{"compound": "O7 Sm2 V2", "space_group": "Fd-3m, No. 227", "method": "ML-r2SCAN+U and HSE06", "total (electronic + ionic) dielectric constant": 153}
{"compound": "monolayer ZrS2/Re(0001)", "method": "ML-r2SCAN+rVV10", "ideal work of separation (unrelaxed) [J m-2]": 1.8}